Surrogate-model predictions

Within estimated HSE06, Te on O's site next to Zr on Si's site in α-quartz SiO2 (remark: shallow levels aren't counted) is found to have a +4/+3 ionization level above the VBM of 0.06 eV. Within estimated HSE06, a N_O substitution paired with interstitial nickel in baddeleyite-type HfO2 (remark: shallow levels aren't counted) is found to have a ε(+4/+3) above the valence band maximum of 0.93 eV. Within ML-predicted HSE06, a nearest-neighbor pair of a P atom occupying an Al site and Cl in place of one O atom in θ-Al2O3 (remark: shallow levels aren't counted) is found to have a transition level above valence band (-1/-3) of 6.44 eV. Within surrogate HSE06, one Fe atom in place of a host Ge atom with Li on the Ge sublattice as its nearest neighbour in rutile GeO2 (P42/mnm) (remark: shallow levels aren't counted) is found to have a -1/-2 level relative to the VBM of 1.62 eV. Within ML-estimated HSE06, carbon replacing an aluminum atom next to potassium in place of one aluminum atom in wurtzite AlN (P63mc) (remark: shallow levels aren't counted) is found to have a transition level above valence band (0/-1) of 1.74 eV. Within ML-predicted HSE06, S at a site normally held by C adjacent to the F-on-C substitution in C (Fd-3m) (remark: shallow levels aren't counted) is found to have a thermodynamic charge transition level (0/-1) from the valence band of 3.46 eV. The Sc_C-Si_i complex in 4H-SiC was studied in surrogate HSE06 (remark: shallow levels aren't counted), where its ε(+3/+2) above the valence band maximum equals 0.73 eV. The S_O substitutional defect adjacent to Ta substituting for Sn in tetragonal rutile SnO2 was studied in estimated HSE06 (remark: shallow levels aren't counted), where its transition level for +3/+1 relative to the VBM equals 1.04 eV. Within ML-predicted HSE06, an interstitial Cu atom immediately neighbouring a vacancy on the In sublattice in bixbyite In2O3 (Ia-3) (remark: shallow levels aren't counted) is found to have a ε(+2/+1) referenced to the valence band edge of 0.96 eV. A complex of substitutional Y on the Zr site and the In_Zr substitutional defect at nearest-neighbour separation in monoclinic ZrO2 (P21/c) was studied in surrogate HSE06 (remark: shallow levels aren't counted), where its ε(0/-2) − E_V equals 1.17 eV. Within estimated HSE06, H at a site normally held by Si in the first coordination shell of the Li interstitial in silicon (remark: shallow levels aren't counted) is found to have an energy of the -1/-2 transition above the valence band top of 1.14 eV. Within estimated HSE06, a nearest-neighbor pair of an extra, interstitial Cu atom and substitutional P on the Ga sublattice in zinc-blende GaAs (remark: shallow levels aren't counted) is found to have a transition level for +3/+1 relative to the VBM of 0.25 eV. A complex of Hf in place of one Zn atom and a Sr_Ga substitution in crystalline InGaZnO4, with Ga and Zn ordered in rows was studied in estimated HSE06 (remark: shallow levels aren't counted), where its thermodynamic +2/+1 level above the valence band equals 0.18 eV. Within ML-estimated HSE06, a complex of a P atom occupying a N site and a Fe interstitial in wurtzite GaN (remark: shallow levels aren't counted) is found to have a transition level above valence band (+3/+2) of 0.25 eV. Within ML-HSE06, the Ag_In-Ti_In complex in zinc-blende InP (remark: shallow levels aren't counted) is found to have a thermodynamic charge transition level (0/-1) from the valence band of 0.29 eV. An extra, interstitial H atom beside In substituting for Zr in Hf0.5Zr0.5O2 in hafnia's polar orthorhombic form, with Hf and Zr in alternate (001) planes was studied in ML-estimated HSE06 (remark: shallow levels aren't counted), where its position of the +1/0 level above the VBM equals 0.46 eV.